formula  symmetry  case  functional  remark  result
orthorhombic MoO$_{3}$(100)/orthorhombic PdP$_{2}$O$_{6}$(010) heterointerface, lattice match 2  -  -  ML-r2SCAN+rVV10 with HSE06 band edges  -  valence band step from PdP$_{2}$O$_{6}$ to MoO$_{3}$ -0.28 eV
Nb$_{2}$Se$_{3}$/Ge(001) Schottky contact  -  -  ML-r²SCAN  -  interfacial energy per unit area (γ$_{int}$) 0.90 J/m²
RhPd$_{3}$Al$_{2}$Mn$_{12}$  F$\bar{4}$3m, no. 216  -  ML-r²SCAN  -  enthalpy of formation -0.23 eV atom⁻¹
amorphous Si56Ca29P15 oxide  -  -  ML-r²SCAN  a learned potential made the glass  static dielectric constant 6.33
Mg2Al8Ga  P4/mmm  -  ML-r²SCAN  -  estimated VBM–CBM gap 0.00 eV
CrGaSe$_{3}$  R3m, no. 160  -  ML-r2SCAN+rVV10  -  hole eff. mass 1.06 m0
junction between In$_{0.0625}$Al$_{0.125}$Ga$_{0.8125}$As and AlAs$_{1-x}$Sb$_{x}$ (x = 0.0625) grown on AlAs(110)  -  -  ML-HSE06 + SOC  this method failed a lab check  valence band step from AlAs$_{0.9375}$Sb$_{0.0625}$ to In$_{0.0625}$Al$_{0.125}$Ga$_{0.8125}$As 0.38 eV
CoZn$_{13}$/ZnSe(110) Schottky contact  -  -  ML-r2SCAN with HSE06 band edges  this method failed a lab check  E$_{c}$ − E$_{F}$ at the interface 0.85 eV
VTcBe4  F-43m  -  ML-r²SCAN  -  compression modulus 192 GPa
Cu/a-ZrO$_{2}$ gate stack, with 4.5 O/nm² at the interface  -  -  ML-r²SCAN  a learned potential made the glass; this method failed a lab check  effective workfunction Φ$_{eff}$ 5.11 eV
BeB$_{2}$C$_{2}$  Pbcn, no. 60  (221) surface plane  ML-r²SCAN  -  surface energy 1.83 J/m²
cubic Mg$_{3}$NF$_{3}$(100)/rhombohedral CuInO$_{2}$(01$\bar{1}$2) heterointerface  -  -  ML-r2SCAN+rVV10 with HSE06 band edges  -  valence band step from CuInO$_{2}$ to Mg$_{3}$NF$_{3}$ -1.43 eV